ML-G0W0 with spin-orbit coupling gives Li1 O6 Pb1 Ta1 Zn1 (space group R3, rhombohedral) an estimated E<sub>g</sub> of 3.4 eV. ML-HSE06 predicts that Mn2CoBr3 (space group P-1) has an ε<sub>∞</sub> of 4.4. ML-r2SCAN gives TaPd6Rh (space group Pm-3) an estimated E<sub>g</sub> of 0.0 eV. ML-r2SCAN with hybrid band edges predicts that amorphous AlTaO4 on InP (remark: a learned potential made the glass; this method failed a lab check) has a conduction band offset (AlTaO<sub>4</sub> relative to InP) of 2.4 eV. ML-r2SCAN gives the interface between Ir and Ga<sub>2</sub>AsSb(110) a specific interface energy γ<sub>i</sub> of 0.7 J/m^2. ML-r2SCAN predicts that Cu3 Dy1 Fe2 (space group Imm2, orthorhombic) (remark: 4f levels left out) has an estimated E<sub>g</sub> of 0.0 eV. ML-r2SCAN+rVV10 with HSE06 band edges gives Se incorporated on the Br sublattice (Se<sub>Br</sub>) in Br1 Cs3 H2 (space group P-3m1, trigonal) (Δμ at the growth limit of lowest defect ΔH<sub>f</sub>) (remark: further charges may be stable) a defect formation enthalpy with the Fermi energy at midgap of 0.8 eV. ML-r2SCAN with HSE06 band edges predicts that Al incorporated on the Ge sublattice (Al<sub>Ge</sub>) in magnesium metagermanate (space group R-3, rhombohedral) (remark: further charges may be stable) has a (−1/0) thermodynamic transition level above the valence band edge of 1.6 eV. ML-r2SCAN+rVV10 with HSE06 band edges gives hexagonal Co(10-11) on tetragonal Cu<sub>2</sub>ZnGeSe<sub>4</sub>(001) (remark: this method failed a lab check) an n-type SBH of 0.3 eV. ML-r2SCAN+rVV10 with HSE06 band edges predicts that a Pb(001)/MgTiO<sub>3</sub>(10−14) (ilmenite type) stack has an n-type SBH of 0.9 eV. ML-HSE06 + SOC predicts that In0.375Al0.625P/Al0.625Ga0.375Sb on InP(001) (remark: this method failed a lab check) has a conduction band offset (Al<sub>0.625</sub>Ga<sub>0.375</sub>Sb relative to In<sub>0.375</sub>Al<sub>0.625</sub>P) of 0.4 eV. ML-r2SCAN with HSE06 band edges gives P incorporated on the S sublattice (P<sub>S</sub>) in sodium sulphide (space group Fm-3m, cubic) (Δμ at the growth limit of lowest defect ΔH<sub>f</sub>) (remark: further charges may be stable) a defect formation enthalpy with the Fermi energy at midgap of 1.1 eV. ML-r2SCAN gives a neutral O vacancy defect (v<sub>O</sub>) in Ag2 O7 Ti2 (space group Fd-3m, cubic) (O-rich) an E<sub>form</sub> of 0.1 eV. ML-HSE06 predicts that Sn2SeI2 (space group R-3m) has an estimated E<sub>g</sub> of 1.1 eV. ML-HSE06 + SOC gives the interface of InGaP (In fraction 0.625) with InAlAs (In fraction 0.125) on GaAs(110) (remark: this method failed a lab check) a valence band offset (In<sub>0.625</sub>Ga<sub>0.375</sub>P relative to In<sub>0.125</sub>Al<sub>0.875</sub>As) of 0.0 eV. ML-r2SCAN+rVV10 gives hexagonal AlN(10-10) on top of rhombohedral CaCN<sub>2</sub>(01-12) (remark: this method failed a lab check) an ideal work of separation (W<sub>sep</sub>) of 1.3 J/m^2.